Machine-learning estimates for real and hypothetical materials:

Calculations on AgCuIn2S4 (space group P21) with ML-r2SCAN meta-GGA yield a high-frequency dielectric constant ε∞ of 7.90.
With ML-r2SCAN meta-GGA, we obtain for Na2LiP3W3O18 (space group R3) a high-frequency dielectric constant ε∞ of 3.45.
Calculations on BaMn2SnO6 (space group P1) with ML-HSE06 hybrid DFT yield a high-frequency dielectric constant ε∞ of 4.88.
Calculations on Sr3Ge2P4 (space group C2/c) with ML-HSE06 hybrid DFT yield a high-frequency dielectric constant ε∞ of 8.1.
With ML-HSE06, on the structure from r2SCAN, we obtain for LiCaBiO4 (space group P4322) a high-frequency dielectric constant ε∞ of 3.65.
Calculations on K3NaTa4O12 (space group R3m) with ML-HSE06 hybrid DFT yield a high-frequency dielectric constant ε∞ of 4.39.
With ML-r2SCAN meta-GGA, we obtain for BaMg2As2 (space group F222) a high-frequency dielectric constant ε∞ of 7.96.
Calculations on KAg3Se2 (space group P-3m1) with ML-r2SCAN meta-GGA yield an electronic part of the relative permittivity at the r²SCAN level of 5.94.
Calculations on BaYCoNbO6 (space group I-4) with ML-HSE06 hybrid DFT yield a high-frequency dielectric constant ε∞ of 4.53.
Calculations on Mg2Al2O5 (space group P21/c) with ML-r2SCAN meta-GGA yield a high-frequency dielectric constant ε∞ of 2.87.
With ML-r2SCANh, we obtain for Ba3Y6O16 (space group Fmm2) a high-frequency dielectric constant ε∞ of 3.51.
With ML-r2SCAN meta-GGA, we obtain for AgZnInSe3 (space group C2221) an electronic part of the relative permittivity at the r²SCAN level of 7.60.